Rough figures, taken from calculations and perturbed at random

{"compound": "GaAs", "space_group": "F-43m", "system": "Zn migration by the interstitial mechanism, zinc-blende, charge 0", "method": "approximate HSE06 hybrid DFT", "migration barrier (in all three dimensions) [eV]": 1.38}
{"compound": "α-quartz germanium(IV) oxide", "system": "interstitial Cr (Cr_{i}) diffusion, 3+ charge state, unpaired electrons: 3", "method": "approximate r2SCAN meta-GGA", "migration barrier (along [0 0 1]) [eV]": 0.93}
{"compound": "TiO2", "space_group": "I41/amd", "system": "Mg migration by the interstitial mechanism, anatase, charge +2", "method": "approximate r2SCAN meta-GGA", "migration barrier (in all three dimensions) [eV]": 0.76}
{"compound": "β-gallium sesquioxide", "system": "diffusion of the Sc_{Ga}-Vac_{Ga} complex, 3- charge state", "method": "approximate r2SCAN meta-GGA", "remark": "r2SCAN's barrier changed by -0.47 eV from the smaller supercell to the larger, so it may not be converged in the cell's size", "migration barrier (along [0 1 0]) [eV]": 1.87}